Rough figures, taken from calculations and perturbed at random

formula, space group, case, theory, remark, result
monoclinic HfO2, P21/c, Ti(Hf)–C(O) complex, approximate HSE, some electrons of C_O–Ti_Hf(-3) may be the host's own, binding energy E_b for C(O) (q = -2) + Ti(Hf) (q = -1) -> (C(O)–Ti(Hf)) (q = -3) (isolated defects minus complex) -0.43 eV
α-Al2O3, R-3c, V(Al)–Ca(Al) complex, approximate HSE, Ca_Al–v_Al(0) can rearrange into a lower defect; Ca_Al–v_Al can rearrange into a lower defect; v_Al can rearrange into a lower defect, binding energy E_b for neutral pair from neutral constituents (isolated defects minus complex) 1.66 eV
monoclinic ZrO2, P21/c, Ga on Zr's site next to Mg on Zr's site, approximate HSE, the host may rearrange around Ga_Zr–Mg_Zr(0), binding energy E_b for Ga(Zr) (q = 0) + Mg(Zr) (q = 0) -> (Ga(Zr)–Mg(Zr)) (q = 0) (isolated defects minus complex) 1.36 eV
4H-SiC, P63mc, V(Si)–F(C) complex, approximate HSE, v_Si can rearrange into a lower defect, binding energy E_b for F(C) (q = +1) + V(Si) (q = -2) -> (F(C)–V(Si)) (q = -1) (isolated defects minus complex) 4.89 eV
wurtzite GaN, P63mc, Fe on Ga's site next to Si on Ga's site, approximate HSE, -, binding energy E_b for Fe(Ga) (q = 0) + Si(Ga) (q = +1) -> (Fe(Ga)–Si(Ga)) (q = +1) (isolated defects minus complex) 0.36 eV
monoclinic ordered Hf0.5Zr0.5O2, Pc, "V(Zr)–Si(Hf) complex, ordered alloy", approximate HSE, Si_Hf–v_Zr(0) can rearrange into a lower defect; the host may rearrange around Si_Hf–v_Zr(0); Si_Hf–v_Zr can rearrange into a lower defect; v_Zr(0) can rearrange into a lower defect; the host may rearrange around v_Zr(0); v_Zr can rearrange into a lower defect, binding energy E_b for neutral pair from neutral constituents (isolated defects minus complex) 0.87 eV
zinc-blende GaAs, F-43m, Cu on Ga's site next to Te on As's site, approximate HSE, -, "binding energy E_b for n-type limit, E_F = E_c (isolated defects minus complex) 1.09 eV"
cubic Y2O3, -, Si(Y)–N(O) complex, approximate HSE, -, binding energy E_b for N(O) (q = +3) + Si(Y) (q = +1) -> (N(O)–Si(Y)) (q = +4) (isolated defects minus complex) 1.36 eV
w-AlN, -, Mg(Al)–Ga(Al) complex, approximate HSE, -, "binding energy E_b for p-type limit, E_F = E_v (isolated defects minus complex) 0.34 eV"